Compound	Symmetry	System	Functional	Remark	Result
Sr₈Mg₁₂ScZn₇	P1	-	ML-r²SCAN	-	unscreened Drude ħω_p 2.7 eV
ZnTaNbO₆	P3̄1c	-	ML-r2SCAN shifted to the HSE06 gap	-	ordinary refractive index at 589 nm 2.3
CdY4Cu6S10	P-1	-	ML-r²SCAN	-	longitudinal elastic wave velocity (v_l) 5.2 km/s
Sc₂CuZn	P4/mmm	-	ML-r²SCAN	-	perceptual lightness L* 71
SrAl₂Se₄	Cccm	-	ML-r²SCAN	-	phonon contribution to the static permittivity 3.8
Hf4Cu2Zn3	P-3m1	-	ML-r²SCAN	-	−Re(ε)/Im(ε) at a wavelength of 633 nm 0.1
YPt₂Cd₄	P4₂/mnm	-	ML-r²SCAN	-	lowest unscreened intraband plasma energy over electric-field directions 4.4 eV
Fr₅Al₅Te₆S₄	P2₁	-	ML-HSE06	-	predicted band gap in the presence of spin-orbit coupling 3.1 eV
Sc₅SeAs₄	Immm	-	ML-r²SCAN	-	650 nm reflectance 37 %
PdAuTa₄	C2/m	-	ML-r²SCAN	-	perceptual lightness L* 80
Y₃PdSc₂Al₃	P6̄2m	-	ML-r²SCAN	-	transverse sound velocity 3.1 km/s
RbNd₂CuS₄	Cmcm	-	ML-r²SCAN	-	maximum IR mode intensity 1017 km/mol
Rb₆Na₂Li₆Cu₂Se₃S₁₁	P3	-	ML-r²SCAN	-	ΔE(VB1–VB2) 0.01 eV
UCr₃Sb₂Te₄O₁₈	P1	-	ML-r2SCAN+U+rVV10	-	predicted E_g^dir 1.6 eV
Ho(SeO3)Cl	Pnma	at 300 K	ML-r²SCAN	-	heat-capacity-weighted relative anharmonic linewidth (% of phonon frequency) 3.0
monazite-type PbSeO₄	-	-	ML-r²SCAN	-	frequency of the highest longitudinal optical (LO) mode at the Γ point 915 1/cm
S₁₂F₃₀I₄N₂	C2/m	-	ML-r2SCAN+rVV10 shifted to the HSE06 gap	-	birefringence at 589 nm 0.5
MgCrNi₂	I4/mmm	-	ML-r²SCAN	-	second-order elastic constant C12 83 GPa
Ti₅AlSb₂	I4/mcm	-	ML-r²SCAN	-	transverse sound velocity 3.5 km/s
Ba2MgIn3	Cm	-	ML-r2SCAN+rVV10	-	F_vib(100 K) 9 meV/atom
KSr₂Ni₂Pt₄Ge₂Si₂V₂	I4/mmm	-	ML-r²SCAN	-	magnetic moment 0.00 Bohr magnetons per atom
HgCdTeSe	I212121	-	ML-r2SCAN with spin–orbit coupling	-	VB spin splitting 0.7 meV
Zr₂PdCa₆	P3̄m1	-	ML-r²SCAN	-	tensile modulus 37 GPa
YLaPt2	P4/mmm	-	ML-r²SCAN	-	imaginary permittivity ε″ at 633 nm 16
RbHf4N5	P-6m2	-	ML-r²SCAN	-	650 nm reflectance 46 %
GdY₂SiN₂F₇	P4mm	-	ML-r²SCAN	-	width of the largest phonon bandgap 91 1/cm
YHf₃N₅	R3	-	ML-r2SCAN shifted to the HSE06 gap	-	ordinary refractive index at 589 nm 3.1
amorphous As24Ge35Te22Se19	-	-	ML-r2SCAN+rVV10	a learned potential made the glass	average number of nearest neighbors per atom 3
HgNiSe₂	P3̄	-	ML-r2SCAN+rVV10	-	F_vib(50 K) 23 meV/atom
NbPdAl	Cmcm	-	ML-r²SCAN	-	cohesive energy 5.3 eV per atom
Co₃Se₄O₁₀Cl₂	Pbcm	-	ML-r2SCAN+U	-	second-order elastic constant C12 31 GPa
EuAg5	Im-3	-	ML-r²SCAN	-	Ranganathan–Ostoja-Starzewski anisotropy index 0.12